ML-r2SCAN+rVV10 gives the (20-21) surface of Sc3Ir2Ga3 [P-62m] a work function of 3.94 eV. ML-r²SCAN predicts that Th2ZrTe2H6O15 [Fm-3m, cubic] has an electron effective mass of 0.90 electron masses. ML-HSE predicts that LiBaH3 [Pm-3m, cubic] has a predicted band gap of 2.97 eV. ML-HSE06+SOC gives the ZnTe0.5S0.5–In0.8125Al0.0625Ga0.125As heterointerface, strained to GaAs (001) (remark: this method failed a lab check) a hole barrier from the first layer into the second of -0.60 eV. ML-r2SCAN+rVV10 with HSE06 band edges gives Pnma Ni2Si(101) on Cmce BaB2Se6(001) (remark: this method failed a lab check) an electron barrier of 1.39 eV. ML-HSE predicts that the Li_Cd defect in CdGeSbAs [Cc, monoclinic] (remark: further charges may be stable) has a transition level above valence band (0/-1) of 0.01 eV. ML-r2SCAN+rVV10 predicts that K3AsS4 [R3c, rhombohedral] has an electron effective mass of 1.01 electron masses. ML-HSE06+SOC gives the In0.25Ga0.75As0.25Sb0.75–Cd0.375Zn0.625Se heterointerface, strained to In0.625Al0.375As (001) (remark: this method failed a lab check) a hole barrier from the first layer into the second of 1.48 eV. ML-r2SCAN+U gives MgMn7In14Fe8O44 [Pnma, orthorhombic] an electron effective mass of 2.46 electron masses. ML-r2SCAN+rVV10 predicts that Ca5In4B6S12O8 [C2/m, monoclinic] (temperature: 300) has a mean lattice thermal conductivity with one isotope of each element at 300 K by the Boltzmann equation in r2SCAN of 1.36 W/(m K). ML-HSE predicts that interstitial Cl in Li6NCl3 [Ibca] (remark: further charges may be stable) has a transition level above valence band (+1/0) of 0.94 eV. an ML model of a dielectric-dependent hybrid+SOC gives the PbTiO3–SrTi0.25Sn0.75O3 heterointerface, strained to SrHfO3 (001) (remark: this method failed a lab check) a hole barrier from the first layer into the second of 1.45 eV. ML-r²SCAN predicts that Ni in dilute solid solution in Ag [Fm-3m, cubic] has a heat of solution from its element of 0.94 eV. ML-r²SCAN predicts that the neutral V_Ru defect in TiTaRu2 [Fm-3m, cubic] (Ru-rich) has a formation energy of 1.54 eV. ML-r²SCAN gives Sr8Cu3Ag6Au15 [I4/mmm] a formation energy of -0.51 eV per atom. ML-r²SCAN gives crystalline V3Ta on amorphous HfO2 with 2 O/nm² between them (remark: a learned potential made the glass) a unrelaxed work of separation of 3.63 J/m². ML-r2SCAN+rVV10 predicts that germanium-arsenic-antimony-selenium glass (55 at.% Ge, 13 at.% As, 2 at.% Sb and 30 at.% Se) (remark: a learned potential made the glass) has a density of 4.96 g/cm³. ML-r2SCAN+rVV10 predicts that the (10-10) surface of TlTbS2 [P63/mmc] (from the bulk band edges) (remark: 4f levels left out) has an ionization energy of 4.90 eV. ML-r²SCAN gives a neutral O vacancy in InBO3 [R3] (O-rich) a formation energy of 5.36 eV. ML-r2SCAN+rVV10 gives an apatite Ca5P3O12F(10-11)/hexagonal Pm(0001) stack (remark: this method failed a lab check) a work of separation of 1.35 J/m². ML-r²SCAN gives the (0 0 1) face of BaCaGdF7 [P2/c, monoclinic] an ionization energy of 7.43 eV. ML-r2SCAN with HSE06's shift gives Si17.4Al14.5Hf10.6O16.7N40.8 glass (remark: a learned potential made the glass; this method failed a lab check) a predicted Tauc gap of 3.87 eV. ML-r2SCAN+U+rVV10 gives K3NiNp2O9 [P-3m1, trigonal] a predicted band gap of 1.07 eV. ML-r²SCAN gives Ca in Al at 800 K a free energy of segregation to grain boundaries of -1.06 eV. ML-r²SCAN gives AgScV2O7 [C2, monoclinic] a hole mass of 4.5 m_e. ML-HSE gives the (0 0 1) face of RuAs3 [P-1, triclinic] (from the bulk band edges) an ionization energy of 5.37 eV. ML-r²SCAN predicts that the (1 0 0) face of Hf3ZrIr3Au9 [I-4m2, tetragonal] has a surface energy of 1.55 J/m². ML-r2SCAN+rVV10 gives Y and Pm on each other's sites in Tl3Pm2YTe6 [C2/m] (charge: 0) an energy to exchange two nearby atoms of -0.01 eV. ML-r2SCAN with HSE06 band edges predicts that the C_P defect in Ca3Si8P14 [P21/c, monoclinic] (remark: further charges may be stable) has a transition level above valence band (+1/0) of 0.01 eV. ML-GW (G₀W₀@r2SCAN) gives Y7Sn8Te23PbAu7 [Pnma, orthorhombic] a predicted band gap of 0.99 eV. ML-r2SCAN+rVV10 gives Mo(110) on C(110) (diamond structure) (remark: this method failed a lab check) a work of separation of 5.64 J/m². ML-r²SCAN gives KCa2IO6 [R3] a hole mass of 14.8 m_e.